crystal & method & remark & conduction-band edge of Hg0.25Zn0.4375Cd0.3125S above that of In0.3125Al0.6875P [eV] \\
\hline
In0.3125Al0.6875P/Hg0.25Zn0.4375Cd0.3125S on Ge(110) & ML-HSE06 + SOC & this method failed a lab check & -0.7 \\